Neither calculated nor measured, every value below is a machine-learned model's estimate of what the named method would find. Some random noise has been added.

The short answer is that the ML-estimated r2SCAN interfacial segregation energy for the Hf_i defect placed at the Mo3Ge (A15)-on-Ge(110) interface (remark: an idealized interface) is about -3.1 eV.
Property: binding energy; system: the 1NN complex of interstitial O with an extra Pt atom between lattice sites in crystalline InGaZnO4, with Ga and Zn ordered in rows (remark: all defects neutral); ML-estimated HSE06 value: 2.74 eV.
At the ML-estimated r2SCAN level, the relaxed work of separation (cost per unit area of detaching the film, with the impurity on the more favourable face) for the NiAl(110)/W5Si3-type Mo5Si3(101) boundary decorated with F impurities at 5.8e14 cm⁻² (remark: not checked against measurements) is about 0.8 J/m².
Going by ML-estimated r2SCAN, the work of separation (relaxed separated slabs minus the joined interface, per unit area, with the impurity on its preferred side) for a layer of Cu(111) on a substrate of β-gallia-type Ga2O3(100) with O at 0.40 monolayer coverage sandwiched between them (remark: not checked against measurements) should be 0.74 J/m2.
For the interface between Sn(100) and Li2O(111) (antifluorite structure) containing 5.1e14 P atoms per square centimetre (remark: this method failed a lab check: a work of adhesion's change between two substrates), ML-estimated r2SCAN+rVV10 gives the work of separation (relaxed separated slabs minus the joined interface, per unit area, with the impurity on its preferred side) as about 0.5 J/m2.
Q: What is the ML-estimated HSE06 defect-defect binding energy for zinc-blende ZnS containing an interstitial Co atom and one Te atom in place of a host S atom as nearest neighbours (remark: all defects neutral)? A: 0.0 eV.
Within the ML-estimated HSE06 approximation, the neutral-pair binding energy (positive when the pair is more stable than its separate neutral parts) for P on the Si sublattice and vanadium substituting for N on neighbouring sites in orthorhombic Si2N2O takes the value about 1.4 eV.
We consider bixbyite Sc2O3 containing substitutional Nb on the Sc site and a single H atom replacing O as nearest neighbours, for which the ML-estimated HSE06 pair binding energy (neutral charge states, negative if unbound) is 1.6 eV.
For a complex of the Cl interstitial and one Bi atom in place of a host N atom at nearest-neighbour separation in wurtzite GaN (remark: all defects neutral), the binding energy at the ML-estimated HSE06 level of theory is -0.17 eV.
In the ML-estimated r2SCAN+rVV10 description of the Au(001)/spinel-type MgGa2O4(001) boundary decorated with 11.6 atoms/nm² of B (remark: this method failed a lab check: a work of adhesion's change between two substrates), the interfacial work of separation (both surfaces relaxed, impurity retained by the one that binds it more strongly) is 1.1 J/m².
In ML-estimated HSE06, the incremental interstitial binding energy associated with a single Zn interstitial trapped by the vacancy-centred SV cluster in Si (remark: all defects neutral) is 4.9 eV.
